All values below are estimates from a machine-learned model of what the named method would give, not calculations or measurements. Some random noise has been added.

The ML-predicted HSE06 number for the binding energy (drop in energy from two distant neutral defects to one neutral pair) of one Fe atom in an interstitial position directly beside interstitial C in bulk 2H-WSe2 is 0.92 eV.
The ML-predicted HSE06 value of the neutral-state binding energy for N at a site normally held by S and an interstitial F atom on neighbouring sites in MoS2 (P63/mmc) is about 0.91 eV.
For a complex of an interstitial Ni atom and the Cr-on-Ce substitution at nearest-neighbour separation in fluorite CeO2, the ML-predicted HSE06 defect binding energy (pair and separate parts all uncharged, positive means bound) is 2.98 eV.
We report the ML-predicted HSE06 complex binding energy (sum of the two neutral formation energies minus that of the neutral pair) for a single Pd atom replacing Y immediately neighbouring the Ru interstitial in Y2O3 (Ia-3) as 3.05 eV.
Evaluating the cumulative binding energy for the vacancy-centred Zn4V cluster in silicon (remark: all defects neutral) with ML-predicted HSE06 gives 6.79 eV.
ML-predicted r2SCAN+rVV10 predicts the relaxed separation energy per unit area for the Sb(0001)-on-Hf-ended aluminium diboride-type HfB2(0001) interface carrying 6.9e14 atoms/cm² of S (remark: this method has passed no lab check, and failed one on pairs that react) to be 0.4 J/m2.
Modelling Co at an interstitial site at the plane of contact between ZrGe (FeB type) and SiGe(001) (remark: an idealized interface) with ML-predicted r2SCAN, one finds that the dopant segregation energy (positive if the dopant prefers the semiconductor interior to every interface site) is -2.4 eV.
ML-predicted HSE06 puts the neutral binding energy (referenced to the two isolated neutral defects, positive if pairing is favoured) for Si containing Al at an interstitial site and a single Ca atom replacing Si as nearest neighbours at 3.07 eV.
Method: ML-predicted HSE06; property: binding energy (energy released when two neutral defects form a neutral pair); structure: the nearest-neighbour configuration of the Ni_i defect and Ni on a host lattice site in silicon; value: about 1.3 eV.
The short answer is that the ML-predicted HSE06 defect binding energy (pair and separate parts all uncharged, positive means bound) for the nearest-neighbour pair of Li substituting for Si and Li on a host lattice site in Si is 2.4 eV.
The predicted pair binding strength (energy by which the neutral pair lies below its separate neutral constituents) for an interstitial Cu atom next to In occupying one Ga site in β-Ga2O3, using ML-predicted HSE06, is about 0.6 eV.
In ML-predicted r2SCAN+rVV10, the relaxed adhesion energy (work per area to split the interface, minimized over which surface keeps the impurity) associated with rock salt-type LiF(110) covered first with 8.2 atoms/nm² of F and then with Ni(001) (remark: this method failed a lab check: a work of adhesion's change between two substrates) is about 0.8 J/m².
The interfacial dopant segregation energy that ML-predicted r2SCAN assigns to the Re2P/Si(001) heterointerface hosting one In atom in place of a host Si atom (remark: an idealized interface) is -1.79 eV.
